# Predictions of a model fitted to DFT

Calculations on YPd2AsGa [I4/mmm, no. 139] with ML-HSE06 yield an estimated band gap of 0.00 eV.